{"formula": "TlNbOBr4", "sg": "C2", "case": "at 300 K", "xc": "ML-r2SCAN+rVV10", "monoisotopic lattice thermal conductivity [W m-1 K-1]": 0.98}
{"formula": "ScAl2SbO7", "sg": "P63/mcm", "case": "temperature: 300", "xc": "ML-r2SCAN", "directionally averaged lattice thermal conductivity κl at 300 K for a monoisotopic composition (Peierls–Boltzmann equation, r2SCAN) [W m-1 K-1]": 15.9}
{"formula": "H₃₀C₂₅N₂O₆", "sg": "Pmm2, No. 25", "case": "300 K", "xc": "ML-r2SCAN", "monoisotopic lattice thermal conductivity [W m-1 K-1]": 1.68}
{"formula": "YLuS₃", "sg": "Cmcm, No. 63", "xc": "ML-r2SCAN", "directionally averaged lattice thermal conductivity κl at 300 K for a monoisotopic composition (Peierls–Boltzmann equation, r2SCAN) [W m-1 K-1]": 3.06}
{"formula": "PdZnMgO₄", "sg": "Imma, No. 74", "case": "300 K", "xc": "ML-r2SCAN", "monoisotopic lattice thermal conductivity [W m-1 K-1]": 30.8}
{"formula": "LiKSe₂", "sg": "P6₃mc, No. 186", "case": "temperature: 300", "xc": "ML-r2SCAN+rVV10", "directionally averaged lattice thermal conductivity κl at 300 K for a monoisotopic composition (Peierls–Boltzmann equation, r2SCAN) [W m-1 K-1]": 1.29}
{"formula": "Sr₄DyO₁₀Al₃", "sg": "Cm, No. 8", "case": "300 K", "xc": "ML-r2SCAN", "monoisotopic lattice thermal conductivity [W m-1 K-1]": 1.60}
{"formula": "BaBe8As2P4", "sg": "I-4m2", "case": "at 300 K", "xc": "ML-r2SCAN+rVV10", "monoisotopic lattice thermal conductivity [W m-1 K-1]": 8.2}
{"formula": "K3Rb3Tb4Dy2Te6O6", "sg": "P-42m", "xc": "ML-r2SCAN+rVV10", "directionally averaged lattice thermal conductivity κl at 300 K for a monoisotopic composition (Peierls–Boltzmann equation, r2SCAN) [W m-1 K-1]": 2.11}
{"formula": "Ge₂B₂WO₁₀", "sg": "P4₂nm, No. 102", "xc": "ML-r2SCAN", "directionally averaged lattice thermal conductivity κl at 300 K for a monoisotopic composition (Peierls–Boltzmann equation, r2SCAN) [W m-1 K-1]": 11.5}
{"formula": "AlZn₂PN₄", "sg": "I4̄, No. 82", "case": "300 K", "xc": "ML-r2SCAN", "monoisotopic lattice thermal conductivity [W m-1 K-1]": 46}
{"formula": "Cs2Rb2SrZn5S8", "sg": "Imm2", "case": "at 300 K", "xc": "ML-r2SCAN", "monoisotopic lattice thermal conductivity [W m-1 K-1]": 1.12}
{"formula": "AlCa₂SrN₃", "sg": "P1̄, No. 2", "case": "300 K", "xc": "ML-r2SCAN", "monoisotopic lattice thermal conductivity [W m-1 K-1]": 3.8}
{"formula": "Ag₂YGe₂Te₄PS", "sg": "P1̄, No. 2", "xc": "ML-r2SCAN", "directionally averaged lattice thermal conductivity κl at 300 K for a monoisotopic composition (Peierls–Boltzmann equation, r2SCAN) [W m-1 K-1]": 0.54}
{"formula": "HgMgS₂", "sg": "P4̄m2, No. 115", "xc": "ML-r2SCAN", "directionally averaged lattice thermal conductivity κl at 300 K for a monoisotopic composition (Peierls–Boltzmann equation, r2SCAN) [W m-1 K-1]": 2.28}
{"formula": "Ag48PbS23", "sg": "Amm2", "case": "at 300 K", "xc": "ML-r2SCAN", "monoisotopic lattice thermal conductivity [W m-1 K-1]": 0.324}
{"formula": "AcRh3O6", "sg": "Cmcm", "case": "temperature: 300", "xc": "ML-r2SCAN", "directionally averaged lattice thermal conductivity κl at 300 K for a monoisotopic composition (Peierls–Boltzmann equation, r2SCAN) [W m-1 K-1]": 23.0}
{"formula": "ZnHgTe₂", "sg": "Pmn2₁, No. 31", "case": "300 K", "xc": "ML-r2SCAN+rVV10", "monoisotopic lattice thermal conductivity [W m-1 K-1]": 1.04}
{"formula": "Bi₇Rb₃O₉Se₃", "sg": "P6₃, No. 173", "xc": "ML-r2SCAN", "directionally averaged lattice thermal conductivity κl at 300 K for a monoisotopic composition (Peierls–Boltzmann equation, r2SCAN) [W m-1 K-1]": 0.46}
{"formula": "Zr₂Mn₂O₇", "sg": "C2/m, No. 12", "case": "300 K", "xc": "ML-r2SCAN+U", "monoisotopic lattice thermal conductivity [W m-1 K-1]": 3.7}
{"formula": "Ti₆Fr₂O₁₃", "sg": "C2/m, No. 12", "case": "300 K", "xc": "ML-r2SCAN", "monoisotopic lattice thermal conductivity [W m-1 K-1]": 3.3}
{"formula": "CdPuF₆", "sg": "R3̄, No. 148", "case": "300 K", "xc": "ML-r2SCAN+U", "monoisotopic lattice thermal conductivity [W m-1 K-1]": 2.07}
{"formula": "YEr₃S₆", "sg": "P2₁/m, No. 11", "xc": "ML-r2SCAN+rVV10", "directionally averaged lattice thermal conductivity κl at 300 K for a monoisotopic composition (Peierls–Boltzmann equation, r2SCAN) [W m-1 K-1]": 3.9}
{"formula": "ZnAg₂GeTe₃S", "sg": "Cm, No. 8", "case": "300 K", "xc": "ML-r2SCAN+rVV10", "monoisotopic lattice thermal conductivity [W m-1 K-1]": 0.87}